Estimates for ideal, clean interfaces

Q: What does estimated r2SCAN+rVV10 give for B2 YAg(110) on top of rhombohedral LiPb(11-20)?
A: The W_sep is 1.71 J/m2.